# Predictions of a model fitted to DFT for real and hypothetical materials

According to ML-r2SCAN+rVV10, monoclinic HfCuHCN4O2 [P21/m] has a band gap pressure coefficient of -16 meV/GPa.
At the ML-r2SCAN+rVV10 level, triclinic Si8H18In2S [P-1] shows a band gap pressure coefficient of -118 meV/GPa.